1. Rb3Se2S (P-62m, no. 189), V_S defect: ML-r²SCAN+rVV10 with HSE06 band edges (remark: further charges may be stable) transition level above valence band (0/-1) 1.85 eV
2. K2Au2SnS4 (P-1), Ir on Sn's site: ML-HSE (remark: further charges may be stable) transition level above valence band (0/-1) 1.44 eV
3. hafnium germanate (HfGeO4) (Cmmm, no. 65), Te_O defect: ML-HSE (remark: further charges may be stable) transition level above valence band (0/-1) 3.55 eV
4. KLiBaZnF6 (P-1, no. 2), O_F defect: ML-HSE (remark: further charges may be stable) transition level above valence band (0/-1) 3.18 eV
5. CsDyS4 (P4/nbm, no. 125), N_S defect: ML-r²SCAN+rVV10 with HSE06 band edges (remark: further charges may be stable; 4f levels left out) transition level above valence band (0/-1) 0.64 eV
6. strontium telluride (SrTe) (Fm-3m, no. 225), Li_Sr defect: ML-r²SCAN+rVV10 with HSE06 band edges (remark: further charges may be stable) transition level above valence band (0/-1) 0.25 eV
7. hafnon (hafnium silicate), V_Si defect: ML-HSE (remark: further charges may be stable) transition level above valence band (0/-1) 2.48 eV
8. CaLi2O2 (P-3m1, no. 164), V_O defect: ML-HSE (remark: further charges may be stable) transition level above valence band (0/-1) 6.02 eV
9. BeAs2 (C2/c, no. 15), Sn_As defect: ML-DD-RSH-CAM (remark: further charges may be stable) transition level above valence band (0/-1) 0.14 eV
10. Bi4Cu3La3 (I-43d, no. 220), substitutional Ho on the Cu site: ML-r²SCAN+rVV10 with HSE06 band edges (remark: further charges may be stable; 4f levels left out) transition level above valence band (0/-1) 0.57 eV
11. AgLiCdSiS4 (I-4), Ag on Cd's site: ML-r²SCAN with HSE06 band edges (remark: further charges may be stable) transition level above valence band (0/-1) 0.79 eV
12. Sr3Ga2P4 (C2/c), interstitial P: ML-r²SCAN with HSE06 band edges (remark: further charges may be stable) transition level above valence band (0/-1) 0.68 eV
13. arsenopyrite-type rhodium diantimonide, C_Sb defect: ML-r²SCAN with HSE06 band edges (remark: further charges may be stable) transition level above valence band (0/-1) 0.04 eV
14. Ra4Ta2O9 (P6_3/m, no. 176), W_Ta defect: ML-HSE (remark: further charges may be stable) transition level above valence band (0/-1) 4.54 eV
15. Ba4Nb2TeO12 (R3m, no. 160), W_Nb defect: ML-r²SCAN with HSE06 band edges (remark: further charges may be stable) transition level above valence band (0/-1) 3.85 eV
16. Cd5SeS4 (R3m, no. 160), N_S defect: ML-r²SCAN+rVV10 with HSE06 band edges (remark: further charges may be stable) transition level above valence band (0/-1) 0.30 eV
17. Ca4Sb2O (I4/mmm, no. 139), Li_Ca defect: ML-r²SCAN+rVV10 with HSE06 band edges (remark: further charges may be stable) transition level above valence band (0/-1) 0.00 eV
18. Zn2GaSbN4 (Pmn2_1, no. 31), C_N defect: ML-HSE (remark: further charges may be stable) transition level above valence band (0/-1) 1.02 eV
19. dysprosium(III) selenide (Dy2Se3) (C2/m, no. 12), N_Se defect: ML-HSE (remark: further charges may be stable; 4f levels left out) transition level above valence band (0/-1) 0.11 eV
20. Al2Si2O7 (C2/m), N on O's site: ML-HSE (remark: further charges may be stable) transition level above valence band (0/-1) 2.93 eV
21. boron (B) (R-3m, no. 166), Be_B defect: ML-HSE (remark: further charges may be stable) transition level above valence band (0/-1) 0.35 eV
22. AgZn2InS4 (I-42m, no. 121), Eu_In defect: ML-DD-RSH-CAM (remark: further charges may be stable) transition level above valence band (0/-1) 1.45 eV
23. ScAgS2 (P2_1/c, no. 14), V_S defect: ML-HSE (remark: further charges may be stable) transition level above valence band (0/-1) 1.87 eV
24. Ba3Mg2SnP8 (P4_32_12, no. 96), V_P defect: ML-DD-RSH-CAM (remark: further charges may be stable) transition level above valence band (0/-1) 1.37 eV